Surrogate-model predictions

{"formula": "β-Ga2O3", "case": "In on the Ga sublattice with Cu at a site normally held by Ga as its nearest neighbour", "xc": "ML-predicted HSE06", "remark": "shallow levels aren't counted", "+1/0 level relative to the VBM [eV]": 0.57}
{"formula": "rutile GeO2", "case": "substitutional Fe on the Ge site directly beside Co at an interstitial site", "xc": "ML-HSE06", "remark": "shallow levels aren't counted", "+3/+2 charge-state transition energy above the VBM [eV]": 0.07}
{"formula": "MgO", "sg": "Fm-3m", "case": "nearest-neighbor pair of a copper interstitial and nitrogen in place of one oxygen atom", "xc": "estimated HSE06", "remark": "shallow levels aren't counted", "ε(0/-2) − E_V [eV]": 6.36}
{"formula": "wurtzite GaN", "case": "one Mn atom in an interstitial position immediately neighbouring one Mg atom in place of a host Ga atom", "xc": "estimated HSE06", "remark": "shallow levels aren't counted", "(+1/0) level measured from the valence band maximum [eV]": 2.21}
{"formula": "hafnon (HfSiO4)", "case": "La on Hf's site next to Mn on Si's site", "xc": "ML-estimated HSE06", "remark": "shallow levels aren't counted", "transition level for +2/+1 relative to the VBM [eV]": 0.49}
{"formula": "4H-SiC", "case": "nearest-neighbour pair of Ga on the C sublattice and Be on the Si sublattice", "xc": "ML-estimated HSE06", "remark": "shallow levels aren't counted", "ε(+1/0) referenced to the valence band edge [eV]": 0.73}
{"formula": "C", "sg": "Fd-3m", "case": "substitutional Si on the C site adjacent to Bi substituting for C", "xc": "surrogate HSE06", "remark": "shallow levels aren't counted", "transition level above valence band (0/-1) [eV]": 3.56}
{"formula": "bixbyite In2O3", "case": "Si atom occupying an In site beside Cu in place of one In atom", "xc": "ML-estimated HSE06", "remark": "shallow levels aren't counted", "+1/0 thermodynamic level (from VBM) [eV]": 1.1}
{"formula": "diamond-cubic Ge", "sg": "Fd-3m", "case": "one Ga atom in place of a host Ge atom in the first coordination shell of a single Zn atom replacing Ge", "xc": "ML-estimated HSE06", "remark": "shallow levels aren't counted", "thermodynamic charge transition level (-2/-3) from the valence band [eV]": 0.5}
{"formula": "monoclinic ZrO2", "sg": "P21/c", "case": "C_Zr-V_Zr pair", "xc": "ML-predicted HSE06", "remark": "shallow levels aren't counted", "position of the -4/-6 level above the VBM [eV]": 5.02}
{"formula": "quartz (SiO2)", "sg": "P3221", "case": "C on O's site next to a vacancy of Si", "xc": "surrogate HSE06", "remark": "shallow levels aren't counted", "+1/0 thermodynamic level (from VBM) [eV]": 3.84}
{"formula": "alpha-Al2O3", "case": "Zn in place of one Al atom beside W substituting for Al", "xc": "ML-estimated HSE06", "remark": "shallow levels aren't counted", "thermodynamic charge transition level (+1/0) from the valence band [eV]": 3.89}
{"formula": "wurtzite ZnO", "case": "P substituting for Zn as a nearest neighbour of the Li_Zn substitutional defect", "xc": "estimated HSE06", "remark": "shallow levels aren't counted", "ε(+2/0) above the valence band maximum [eV]": 2.19}
{"formula": "cuprite Cu2O", "case": "extra Co atom between lattice sites in the first coordination shell of the O monovacancy", "xc": "ML-estimated HSE06", "remark": "shallow levels aren't counted", "transition level above valence band (0/-1) [eV]": 1.87}
{"formula": "zinc-blende ZnTe", "case": "substitutional Mg on the Zn site next to the Zn vacancy", "xc": "ML-estimated HSE06", "remark": "shallow levels aren't counted", "energy of the 0/-1 transition above the valence band top [eV]": 0.34}
{"formula": "HfZrO4", "sg": "Pc", "case": "one Ge atom in place of a host Hf atom next to substitutional P on the Hf site, an ordered alloy", "xc": "ML-estimated HSE06", "remark": "shallow levels aren't counted", "transition level above valence band (-1/-3) [eV]": 4.52}
{"formula": "rhombohedral LaAlO3", "case": "Mn on Al's site next to Mo on Al's site", "xc": "surrogate HSE06", "remark": "shallow levels aren't counted", "position of the +4/+3 level above the VBM [eV]": 1.25}
{"formula": "monoclinic HfO2", "case": "interstitial cobalt beside lithium on the hafnium site", "xc": "estimated HSE06", "remark": "shallow levels aren't counted", "transition level above valence band (-2/-3) [eV]": 4.87}
{"formula": "2H-MoS2", "case": "Na_Mo-Zn_Mo complex", "xc": "surrogate HSE06", "remark": "shallow levels aren't counted", "position of the -1/-2 level above the VBM [eV]": 0.74}
{"formula": "zircon-type ZrSiO4", "case": "nearest-neighbor pair of a Sc atom occupying a Si site and a Ca atom occupying a Si site", "xc": "ML-predicted HSE06", "remark": "shallow levels aren't counted", "thermodynamic charge transition level (+2/+1) from the valence band [eV]": 0.22}
{"formula": "cubic Sc2O3", "sg": "Ia-3", "case": "complex of one Sb atom in place of a host Sc atom and substitutional Al on the Sc site at nearest-neighbour separation", "xc": "ML-predicted HSE06", "remark": "shallow levels aren't counted", "E(0/-2) − E_VBM [eV]": 5.01}
{"formula": "β-Si3N4", "case": "Ba_Si-Zn_Si complex", "xc": "ML-HSE06", "remark": "shallow levels aren't counted", "-3/-4 level, VBM-referenced [eV]": 3.65}
{"formula": "zinc-blende CdTe", "case": "one Fe atom in an interstitial position adjacent to substitutional Hf on the Cd site", "xc": "surrogate HSE06", "remark": "shallow levels aren't counted", "+3/+2 thermodynamic level (from VBM) [eV]": 0.31}
{"formula": "wurtzite AlN", "case": "germanium atom occupying an aluminum site paired with an extra, interstitial cobalt atom", "xc": "ML-HSE06", "remark": "shallow levels aren't counted", "thermodynamic charge transition level (-1/-2) from the valence band [eV]": 5.41}
{"formula": "zinc-blende GaSb", "sg": "F-43m", "case": "Mn on Ga's site next to P on Sb's site", "xc": "ML-HSE06", "remark": "shallow levels aren't counted", "ε(0/-1) − E_V [eV]": 0.15}
{"formula": "h-BN", "case": "Cu_i defect and S at a site normally held by N on neighbouring sites", "xc": "estimated HSE06", "remark": "shallow levels aren't counted", "thermodynamic +1/0 level above the valence band [eV]": 2.84}
{"formula": "zinc-blende GaAs", "case": "Y_Ga substitutional defect with C at an interstitial site as its nearest neighbour", "xc": "ML-estimated HSE06", "remark": "shallow levels aren't counted", "ε(+1/0) − E_V [eV]": 0.26}
{"formula": "zinc-blende GaP", "sg": "F-43m", "case": "one Cr atom in an interstitial position paired with one C atom in place of a host P atom at nearest-neighbour distance", "xc": "ML-HSE06", "remark": "shallow levels aren't counted", "transition level above valence band (0/-1) [eV]": 1.88}
{"formula": "anatase (TiO2)", "case": "Ti at an interstitial site with substitutional Cl on the O site as its nearest neighbour", "xc": "ML-HSE06", "remark": "shallow levels aren't counted", "+7/+5 charge-state transition energy above the VBM [eV]": 0.71}
{"formula": "rutile SnO2", "sg": "P42/mnm", "case": "Ag on Sn's site next to interstitial Co", "xc": "ML-estimated HSE06", "remark": "shallow levels aren't counted", "energy of the 0/-1 transition above the valence band top [eV]": 1.62}
{"formula": "2H-WSe2", "sg": "P63/mmc", "case": "Ag substituting for W immediately neighbouring a single Sb atom replacing W", "xc": "ML-predicted HSE06", "remark": "shallow levels aren't counted", "transition level above valence band (-2/-3) [eV]": 1.31}
{"formula": "zinc-blende SiGe", "case": "Ag on the Si site next to a B_Ge substitution, an ordered alloy", "xc": "surrogate HSE06", "remark": "shallow levels aren't counted", "transition level above valence band (-1/-2) [eV]": 0.74}